V3Sn on 6H-SiC(000-1) by ML-r²SCAN with HSE06 band edges (remark: this method failed a lab check) => Ec − EF at the interface 1.17 eV
Zr2Cu on ZnO(0001) by ML-r²SCAN with HSE06 band edges (remark: this method failed a lab check) => Ec − EF at the interface -0.26 eV